amorphous In62Ga22Sn16 oxide by ML-r2SCAN+rVV10 (remark: a learned potential made the glass) => formation energy E_f -1.82 eV atom⁻¹
amorphous Ta₇₁Au₂₁Zr₈ alloy (at.%) by ML-r2SCAN meta-GGA (remark: a learned potential made the glass) => formation energy E_f 0.08 eV atom⁻¹
a-ZrO₂–Ga₂O₃–La₂O₃ (66.7 mol% ZrO₂, 28.7 mol% Ga₂O₃, 4.7 mol% La₂O₃) by ML-r2SCAN+rVV10 (remark: a learned potential made the glass) => formation energy E_f -3.03 eV atom⁻¹
amorphous Hf72Zr19Ca9 oxide by ML-r2SCAN+rVV10 (remark: a learned potential made the glass) => formation energy E_f -3.71 eV atom⁻¹
a-Al₂O₃–Bi₂O₃–Ta₂O₅ (52 mol% Al₂O₃, 39 mol% Bi₂O₃, 9 mol% Ta₂O₅) by ML-r2SCAN+rVV10 (remark: a learned potential made the glass) => formation energy E_f -2.48 eV atom⁻¹
amorphous Pt50Sn38Ge12 oxide by ML-r2SCAN+rVV10 (remark: a learned potential made the glass) => formation energy E_f -1.50 eV atom⁻¹
a-Ti₃₉Te₄₈Se₁₃ (at.%) by ML-r2SCAN+rVV10 (remark: a learned potential made the glass) => formation energy E_f -0.59 eV atom⁻¹
a-Ta₂O₅–Nb₂O₅–TiO₂–La₂O₃ (48.7 mol% Ta₂O₅, 15.7 mol% Nb₂O₅, 26.1 mol% TiO₂, 9.6 mol% La₂O₃) by ML-r2SCAN+rVV10 (remark: a learned potential made the glass) => formation energy E_f -3.13 eV atom⁻¹
a-GeO₂–In₂O₃ (67.5 mol% GeO₂, 32.5 mol% In₂O₃) by ML-r2SCAN+rVV10 (remark: a learned potential made the glass) => formation energy E_f -1.76 eV atom⁻¹
amorphous Ge41Te39Se20 by ML-r2SCAN+rVV10 (remark: a learned potential made the glass) => formation energy E_f -0.01 eV atom⁻¹
a-Si₅₅Te₁₀Se₃₅ (at.%) by ML-r2SCAN+rVV10 (remark: a learned potential made the glass) => formation energy E_f -0.13 eV atom⁻¹
amorphous Fe50Co33Ga8C9 by ML-r2SCAN meta-GGA (remark: a learned potential made the glass) => formation energy E_f 0.12 eV atom⁻¹